Surrogate-model predictions for possibly hypothetical materials (not calculations).

According to ML-r²SCAN+rVV10, (SiO$_{2}$)$_{0.626}$(GeO$_{2}$)$_{0.275}$(P$_{2}$O$_{5}$)$_{0.099}$ glass (remark: a learned potential made the glass) has a Young's modulus of elasticity of 59 GPa.
At the ML-r²SCAN+rVV10 level, (HfO$_{2}$)$_{0.54}$(Y$_{2}$O$_{3}$)$_{0.227}$(TeO$_{2}$)$_{0.233}$ glass (remark: a learned potential made the glass) shows a Young's modulus of elasticity of 106 GPa.
At the ML-r²SCAN+rVV10 level, As$_{43}$Te$_{36}$Se$_{21}$ glass (at.%) (remark: a learned potential made the glass) shows a Young's modulus of elasticity of 18.0 GPa.
At the ML-r²SCAN+rVV10 level, amorphous Al66Ti34 oxide (remark: a learned potential made the glass) shows a Young's modulus of elasticity of 149 GPa.
According to ML-r²SCAN+rVV10, amorphous Hf51Al30Sc13Mg6 oxide (remark: a learned potential made the glass) has a Young's modulus of elasticity of 149 GPa.
At the ML-r²SCAN+rVV10 level, Mo$_{40}$N$_{27}$H$_{33}$ glass (at.%, 1.892 g/cm3) (remark: a learned potential made the glass) shows a Young's modulus of elasticity of 142 GPa.
At the ML-r²SCAN+rVV10 level, Ga$_{2}$O$_{3}$–ZnO–In$_{2}$O$_{3}$ glass (35.9 mol% Ga$_{2}$O$_{3}$, 47.3 mol% ZnO, 16.8 mol% In$_{2}$O$_{3}$) (remark: a learned potential made the glass) shows a Young's modulus of elasticity of 104 GPa.
At the ML-r²SCAN+rVV10 level, (TeO$_{2}$)$_{0.947}$(Al$_{2}$O$_{3}$)$_{0.053}$ glass (remark: a learned potential made the glass) shows a Young's modulus of elasticity of 46.7 GPa.
According to ML-r²SCAN+rVV10, Ge$_{26}$Sb$_{17}$Te$_{12}$S$_{45}$ glass (at.%) (remark: a learned potential made the glass) has a Young's modulus of elasticity of 22.8 GPa.
According to ML-r2SCAN meta-GGA, glassy Zr$_{70}$Y$_{20}$Al$_{10}$ (remark: a learned potential made the glass; the modulus is about 15% above a fully relaxed glass's) has a Young's modulus of elasticity of 62 GPa.
According to ML-r²SCAN+rVV10, (WO$_{3}$)$_{0.503}$(Al$_{2}$O$_{3}$)$_{0.212}$(Sc$_{2}$O$_{3}$)$_{0.113}$(SiO$_{2}$)$_{0.172}$ glass (remark: a learned potential made the glass) has a Young's modulus of elasticity of 64 GPa.
At the ML-r2SCAN meta-GGA level, amorphous Co73P27 (remark: a learned potential made the glass; the modulus is about 15% above a fully relaxed glass's) shows a Young's modulus of elasticity of 174 GPa.
According to ML-r²SCAN+rVV10, (In$_{2}$O$_{3}$)$_{0.492}$(ZnO)$_{0.242}$(Ga$_{2}$O$_{3}$)$_{0.121}$(WO$_{3}$)$_{0.145}$ glass (remark: a learned potential made the glass) has a Young's modulus of elasticity of 100 GPa.
According to ML-r²SCAN+rVV10, Ge$_{11}$Sb$_{28}$Se$_{40}$S$_{21}$ glass (at.%) (remark: a learned potential made the glass) has a Young's modulus of elasticity of 17.8 GPa.
According to ML-r²SCAN+rVV10, amorphous Sn84Zn16 oxide (remark: a learned potential made the glass) has a Young's modulus of elasticity of 125 GPa.
According to ML-r²SCAN+rVV10, amorphous P95Ge5 oxide (remark: a learned potential made the glass) has a Young's modulus of elasticity of 55 GPa.
At the ML-r²SCAN+rVV10 level, Zr$_{25}$B$_{33}$Se$_{42}$ glass (at.%) (remark: a learned potential made the glass) shows a Young's modulus of elasticity of 61 GPa.
At the ML-r2SCAN meta-GGA level, amorphous N67Y19B3Ni11 (remark: a learned potential made the glass; the modulus is about 15% above a fully relaxed glass's) shows a Young's modulus of elasticity of 84 GPa.
According to ML-r²SCAN+rVV10, (SiO$_{2}$)$_{0.692}$(ZrO$_{2}$)$_{0.227}$(B$_{2}$O$_{3}$)$_{0.081}$ glass (remark: a learned potential made the glass) has a Young's modulus of elasticity of 61 GPa.
According to ML-r²SCAN+rVV10, amorphous Mg30P27Se43 (remark: a learned potential made the glass) has a Young's modulus of elasticity of 38.8 GPa.
According to ML-r²SCAN+rVV10, Sn$_{25}$Ge$_{34}$Se$_{41}$ glass (at.%) (remark: a learned potential made the glass) has a Young's modulus of elasticity of 34.1 GPa.
According to ML-r²SCAN+rVV10, Ge$_{59}$Te$_{13}$H$_{28}$ glass (at.%) (remark: a learned potential made the glass) has a Young's modulus of elasticity of 54 GPa.
At the ML-r²SCAN+rVV10 level, La$_{0.57}$Zr$_{0.43}$O$_{1.184}$N$_{0.354}$ glass (remark: a learned potential made the glass) shows a Young's modulus of elasticity of 94 GPa.
At the ML-r²SCAN+rVV10 level, B$_{0.51}$Ti$_{0.49}$O$_{1.291}$N$_{0.303}$ glass (remark: a learned potential made the glass) shows a Young's modulus of elasticity of 99 GPa.